Estimated by a model fitted to DFT

the interface between Na (110) and Al2SiO5 (001) (andalusite structure) was studied in ML-predicted r2SCAN+rVV10 (remark: this method failed a lab check: a work of adhesion's change between two substrates), where its ideal work of separation equals 0.94 J/m^2.
Fm-3m Al (110) on a Pbam Y4C5 (100) substrate was studied in ML-predicted r2SCAN+rVV10, where its ideal work of separation equals 1.66 J/m^2.
Within ML-predicted r2SCAN+rVV10, P213 ZrOS (110) on a P42/mnm SnO2 (100) substrate is found to have an ideal work of separation of 1.28 J/m^2.
C2/m AlWO4(20-1) on R3c Ag3AsSe3(11-20) was studied in ML-predicted r2SCAN+rVV10, where its ideal work of separation equals 0.38 J/m^2.
Within ML-predicted r2SCAN+rVV10, I4/mcm Ba3SiO5 (112) on a P4/nmm Ba2OTe (001) substrate is found to have an ideal work of separation of 0.35 J/m^2.
Within ML-predicted r2SCAN+rVV10, Immm K2PtS2 (001) on a Pna21 CdP2 (010) substrate is found to have an ideal work of separation of 0.78 J/m^2.
Within ML-predicted r2SCAN+rVV10, R-3m PtCoO2(11-20) on I4/mmm ZrH2(101) is found to have an ideal work of separation of 3.18 J/m^2.
Fm-3m LaSb(100) on P42/n Nb3Si(100) was studied in ML-predicted r2SCAN+rVV10, where its ideal work of separation equals 1.92 J/m^2.
Within ML-predicted r2SCAN+rVV10, Fm-3m LaSe (100) on a Pbcn FeAl3Si2 (100) substrate is found to have an ideal work of separation of 1.33 J/m^2.
Within ML-predicted r2SCAN+rVV10, R3c Ag3AsSe3 (11-20) on a Pnma SnS (100) substrate is found to have an ideal work of separation of 0.4 J/m^2.
the interface between Al (001) and TaN (10−10) (tungsten carbide structure) was studied in ML-predicted r2SCAN+rVV10 (remark: this method has passed no lab check, and failed one on pairs that react), where its ideal work of separation equals 2 J/m^2.
Within ML-predicted r2SCAN+rVV10, Fm-3m LaSb (100) on a F-43m NdPdBi (110) substrate (remark: this method failed a lab check: work of separation) is found to have an ideal work of separation of 1.26 J/m^2.
Pm-3m FeNi3 (111) on a Pm-3m ScAl3 (111) substrate was studied in ML-predicted r2SCAN+rVV10, where its ideal work of separation equals 3.8 J/m^2.
Im-3m W (100) on a P63mc BeO (11-20) substrate was studied in ML-predicted r2SCAN+rVV10 (remark: this method failed a lab check: work of separation), where its ideal work of separation equals 2.29 J/m^2.
P63/mmc Ti(0001) on I41/a CaZnF4(112) was studied in ML-predicted r2SCAN+rVV10 (remark: this method failed a lab check: work of separation), where its ideal work of separation equals 2.15 J/m^2.
Within ML-predicted r2SCAN+rVV10, F-43m LiZnN (110) on a R-3m RbLaS2 (10-14) substrate is found to have an ideal work of separation of 0.61 J/m^2.
Within ML-predicted r2SCAN+rVV10, Pm-3m YPd3 (100) on a Fm-3m Co2FeAl (100) substrate is found to have an ideal work of separation of 4.58 J/m^2.
Pm-3m YAg (110) on a R-3m BaTiF6 (01-12) substrate was studied in ML-predicted r2SCAN+rVV10 (remark: this method failed a lab check: work of separation), where its ideal work of separation equals 1.32 J/m^2.
Within ML-predicted r2SCAN+rVV10, Fm-3m Yb (100) on a P4/nmm NdOBr (001) substrate (remark: this method failed a lab check: work of separation) is found to have an ideal work of separation of 0.56 J/m^2.
Within ML-predicted r2SCAN+rVV10, Pm-3m TaIr3 (100) on a Fd-3m YIr2 (110) substrate is found to have an ideal work of separation of 4.82 J/m^2.
Within ML-predicted r2SCAN+rVV10, Fd-3m YPt2 (110) on a P4/nmm ZrSiS (001) substrate is found to have an ideal work of separation of 1.32 J/m^2.
Within ML-predicted r2SCAN+rVV10, P4/mmm TiAlN2(001) [rock salt (100)] on I4/m Ba2CaWO6(110) (remark: this method failed a lab check: work of separation) is found to have an ideal work of separation of 2.95 J/m^2.
C2/m Ni3Sn4 (20-1) on a P-6m2 NbN (10-10) substrate was studied in ML-predicted r2SCAN+rVV10, where its ideal work of separation equals 1.38 J/m^2.
Pnma CsPbBr3(010) on F-43m AlAs(100) was studied in ML-predicted r2SCAN+rVV10, where its ideal work of separation equals 0.91 J/m^2.